Approximate values from a learned model for possibly hypothetical materials (not calculations):

Ga3Au2Ag2 (space group No. 12) by ML-r²SCAN -> plasmonic figure of merit −ε′/ε″ at 633 nm 0.72